Cs3SiAg3Te6 (space group No. 8), temperature: 300 K by ML-r2SCAN+rVV10 → four phonon percent of heat carrying phonons scattering 19
NaCdSc2(VO4)3 (space group C2/c) by ML-HSE06 → estimated least direct gap 4.6 eV
Cd2Si2As3P (space group No. 1), point defect Se_P by ML-DD-RSH-CAM (remark: further charges may be stable) → transition level below conduction band (0/-1) 0.1 eV
Y2Ge2O7 (yttrium digermanate) (space group No. 12), (010) facet by ML-r2SCAN → estimated gap at face 4.3 eV
ZnCdTe2 (space group No. 122), point defect V_Te by ML-r2SCAN+rVV10, against HSE06's band edges → defect's deepest level, from the nearer band edge 0.7 eV
YbSrNBr (space group No. 139) by ML-r2SCAN → estimated band gap with spin-orbit coupling 0.0 eV
AgGeSiN3 (space group No. 8) by ML-r2SCAN+rVV10 → volume 12 Å³/atom
ZrLi2Na2Te4 (space group No. 124) by ML-r2SCAN+rVV10 shifted to the HSE06 gap → estimated onset above band gap 0.35 eV
AlSrH5 (space group No. 14) by ML-r2SCAN shifted to the HSE06 gap → onset of direct absorption at 1 per μm 4.4 eV
HgNaAsS4 (space group No. 82) by ML-r2SCAN+rVV10 → net moment 0.00 μB/atom
YHIF (space group No. 160) by ML-r2SCAN+rVV10 shifted to the HSE06 gap → refractive index at 589 nm 2.2
HoB6 (holmium hexaboride) (space group No. 221) by ML-r2SCAN → sunlight absorbed by an opaque piece 44 %